Calculated results with some random noise added

approximate HSE06 run on polar orthorhombic HfO2, complex of substitutional Si on the Hf sublattice and Si at a Hf site finished: transition level above valence band (+1/0) = 1.2 eV
approximate HSE06 run on c-BN, C on the B sublattice adjacent to a single C atom replacing B (remark: some electrons of C_B–C_B(-4) may be the host's own; C_B–C_B(-4) may not be converged) finished: transition level above valence band (0/-4) = 5.88 eV
approximate HSE06 run on 4H-SiC (space group P63mc), Mg on Si's site next to Ti on Si's site finished: position of the 0/-1 level above the VBM = 0.38 eV
approximate HSE06 run on alpha-Al2O3 (space group R-3c), complex of Ge on the Al sublattice and one C atom in place of a host Al atom at nearest-neighbour separation (remark: C_Al–Ge_Al(-4) can rearrange into a lower defect; C_Al–Ge_Al(-4) has rearranged away from the named sites; the host may rearrange around C_Al–Ge_Al(-4); C_Al–Ge_Al(-4) may not be converged; C_Al–Ge_Al(-6) has rearranged away from the named sites; some electrons of C_Al–Ge_Al(-6) may be the host's own; C_Al–Ge_Al(-6) may not be converged) finished: transition level above valence band (-4/-6) = 7.58 eV
approximate HSE06 run on monoclinic ZrO2, carbon atom occupying an oxygen site paired with nitrogen in place of one oxygen atom (remark: C_O–N_O(+7) may not be converged; a level of C_O–N_O may be missing) finished: +7/+5 level, VBM-referenced = 0.63 eV
approximate HSE06 run on wurtzite GaN, C_N-Ge_Ga pair finished: thermodynamic +1/0 level above the valence band = 0.11 eV
approximate HSE06 run on wurtzite AlN (space group P63mc), H interstitial beside Zn on the Al site finished: thermodynamic charge transition level (0/-2) from the valence band = 4.57 eV
approximate HSE06 run on hexagonal La2O3, N at an O site (remark: the host may rearrange around N_O(+2)) finished: thermodynamic +2/0 level above the valence band = 1.83 eV